# A fitted model's guesses for real and hypothetical materials (not simulated directly)

[ML-r2SCAN+U] SrTi6O12 in P-1: Pugh's ratio B/G = 2.22
[ML-r²SCAN] TiAlV7Ag7Sb7 in P4_2/mmc: Pugh's ratio B/G = 2.54
[ML-r²SCAN] La7RuAl4 in Cm: Pugh's ratio B/G = 2.34
[ML-r2SCAN+U] Ti5In2Te4Rh2O20 in Cc: Pugh's ratio B/G = 1.70